Estimated by a model fitted to DFT

β-Ga2O3, S_O-Te_O pair
functional: estimated HSE06
binding energy of the +5 complex: -0.17 eV

bixbyite In2O3 (Ia-3), Mg on In's site next to interstitial Cu
functional: surrogate HSE06
reaction energy gain for Mg_In(-1) + Cu_i(+1) → Mg_In–Cu_i(0): 0.83 eV

anatase TiO2, interstitial Ni immediately neighbouring a single N atom replacing O
functional: ML-estimated HSE06
binding energy with the Fermi level at the conduction band's bottom: 0.29 eV

litharge-type SnO, lanthanum at a tin site paired with lanthanum substituting for tin
functional: estimated HSE06
complex binding energy for total charge +2: -0.09 eV

cubic GaAs, nearest-neighbour pair of a single Cd atom replacing Ga and a vacancy on the Ga sublattice
functional: ML-estimated HSE06
remark: shallow levels aren't counted
transition level below conduction band (0/-2): 0.84 eV

alpha-Al2O3, single As atom replacing O immediately neighbouring interstitial Cu
functional: surrogate HSE06
remark: shallow levels aren't counted
transition level above valence band (+3/+2): 1.66 eV

Si, vanadium interstitial defect neighboring Al at a substitutional site
functional: estimated hybrid DFT (HSE06)
pairing energy ((Al_Si–vanadium_i)^1+ from Al_Si^1- + vanadium_i^2+, positive if bound): 1.17 eV

beta-Si3N4 (P63/m), As_Si-Li_i pair
functional: surrogate HSE06
binding energy when E_F lies at the valence band's top: -0.63 eV

zinc-blende ZnS, Ca_Zn substitutional defect as a nearest neighbour of the Ta-on-Zn substitution
functional: ML-HSE06
remark: shallow levels aren't counted
+1/0 thermodynamic level (from VBM): 2.87 eV

C (Fd$\bar{3}$m), B substitutional adjacent to a vanadium substitutional
functional: ML-predicted HSE06 hybrid DFT
remark: shallow levels aren't counted
transition level above valence band (+1/0): 0.5 eV

wurtzite AlN (P63mc), Lu in place of one Al atom paired with Nb at an Al site
functional: surrogate HSE06
remark: shallow levels aren't counted
transition level above valence band (0/-1): 5.11 eV

HfO2 (P21/c), mobile interstitial B in charge state -1, monoclinic
functional: ML-predicted HSE06
migration enthalpy: 1.84 eV

zinc-blende CdTe, V_Te defect and F substituting for Te on neighbouring sites
functional: ML-estimated HSE06
remark: shallow levels aren't counted
ε(+3/+1) − E_V: 0.82 eV

zinc-blende GaP (F-43m), nearest-neighbour configuration of the Al_Ga substitutional defect and the Sb-on-Ga substitution
functional: ML-HSE06
binding energy (attraction positive) for Al_Ga(0) + Sb_Ga(+2) → Al_Ga–Sb_Ga(+2): 0.01 eV

baddeleyite (ZrO2), 1NN complex of a single Sc atom replacing Zr with the Na interstitial
functional: estimated HSE06
remark: shallow levels aren't counted
thermodynamic charge transition level (+1/0) from the valence band: 0.4 eV

rutile SnO2, Sb_int with charge -1
functional: ML-predicted HSE06
energy barrier for diffusion (excluding formation): 0.77 eV

wurtzite ZnO, N_i-Zn_i pair
functional: ML-estimated HSE06
remark: shallow levels aren't counted
transition level above valence band (+2/+1): 0.39 eV

HfSiO4 (I41/amd), Ag on the Hf site next to Re replacing a Hf atom
functional: ML-HSE06
remark: shallow levels aren't counted
-3/-4 level, VBM-referenced: 6.16 eV

rock-salt MgO, Ga_Mg substitutional defect and interstitial C side by side
functional: ML-predicted HSE06
remark: shallow levels aren't counted
distance of the 0/-1 level below the conduction band: 1.97 eV

Y2O3, I_O bound to a nearest-neighbour O vacancy in the +3 charge state, bixbyite
functional: surrogate r2SCAN
kinetic barrier to long-range diffusion: 2.18 eV

BN (F-43m), Bi migration by the interstitial mechanism, zinc-blende, charge +1
functional: surrogate r2SCAN
kinetic barrier to long-range diffusion: 2.25 eV

HfZrO4 (Pc), Fe on Zr's site next to La on Hf's site, an ordered alloy
functional: ML-estimated HSE06
binding energy (positive if they attract) (Fermi level at the host's own trapped hole's level): 0.36 eV

zinc-blende InP (F-43m), substitutional B on the In site adjacent to Ba at a site normally held by In
functional: ML-estimated HSE06
remark: shallow levels aren't counted
transition level above valence band (0/-1): 0.45 eV

molybdenite (molybdenum disulfide) (No. 194), defect pair of a vanadium interstitial and Mo-site Si
functional: ML-HSE06
remark: shallow levels aren't counted
(+1/0) level relative to the valence band maximum: 0.1 eV